Surrogate-model predictions

| compound | functional | work of separation [J/m^2] |
|---|---|---|
| Pm-3m TmAu(110) on Fm-3m Pt(111) | estimated r2SCAN+rVV10 | 4.37 |
| film of LaNi$_{2}$(100) [Fd$\bar{3}$m] on VTc(111) [Pm$\bar{3}$m] | estimated r2SCAN+rVV10 | 3.7 |